Rough figures, taken from calculations and perturbed at random.

If you need the metastable trap level Et − Ev (-/0) for F on the O site paired with a vacant Si site (F_O–Va_Si) in hafnon (HfO4Si) (remark: the host may rearrange around F_O–v_Si(0); F_O–v_Si can rearrange into a lower defect), approximate r²SCAN gives about 1.77 eV.
The hole barrier from AlAs0.875P0.125 into Al0.0625Ga0.9375As obtained with approximate HSE06 + SOC for AlAs0.875P0.125/Al0.0625Ga0.9375As on GaAs(001) is -0.55 eV.
The entry for Se in place of Ge or Si at the interface of Ge on Si(001) (1.69×10¹⁴ per cm²) records the approximate r²SCAN segregation energy from bulk Ge as -0.18 eV.
The approximate HSE data give the E_bind (energy released on pairing) for Va_O^{••} + H_i^{•} -> (Va_O-H_i)^{•••} for a vacancy of O next to interstitial H in MgO (Fm-3m) as -1.1 eV.
Density functional theory with approximate r²SCAN puts the trap level Et − Ev (-/0) for N on the O site paired with a vacant O site (N_O–Va_O) in monoclinic HfO2 (P21/c) at about 4.23 eV.
System: Na_i at the Si0.75Ge0.25/Si(001) heterointerface (impurity sheet density 0.84×10¹⁴ cm⁻²) (remark: the alloy is an ordered stand-in); functional: approximate r²SCAN; segregation energy from bulk Si: about -0.1 eV.
The short answer is that the approximate HSE E_bind (energy released on pairing) for H_i′ + N_i′′′ -> (H_i-N_i)′′′′ for the H interstitial paired with a N interstitial (H_i–N_i) in wurtzite AlN (remark: H_i–N_i(-4) may not be converged) is -1.0 eV.
For the trap depth Ec − Et (0/+) of Ge on the Al site paired with a vacant N site (Ge_Al–Va_N) in wurtzite AlN, approximate HSE yields about 2.1 eV.
The approximate HSE trap depth Ec − Et (4-/-) for a vacant Hf site (Va_Hf) in monoclinic HfO2 (P21/c) (remark: the host may rearrange around v_Hf(-1); v_Hf(-4) may not be converged) is 3.79 eV.
The hole barrier from GaAs into Ge that approximate r²SCAN assigns to the interface of GaAs on Ge(110) is about -0.7 eV.
We report the approximate HSE06 + SOC hole barrier from ZnTe into MgS0.25Se0.75 for ZnTe/MgS0.25Se0.75 on MgSe(001) as 2.21 eV.
For reference, the approximate HSE metastable trap depth Ec − Et (0/+) for Hf on the Al site paired with Si on the Al site (Hf_Al–Si_Al) in α-Al2O3 (R-3c) is 3.56 eV.
As for Ti-vacancy-assisted migration of Ti-site Ge in hexagonal Ti (P63/mmc, hcp), the vacancy–solute binding energy (positive values indicate attraction) with approximate r²SCAN comes out at about 0.24 eV.
In the case of the ZrO2–Ag interface (remark: a learned potential made the glass), the work of adhesion Wad for rigid separation from approximate r²SCAN is about 0.06 J/m2.
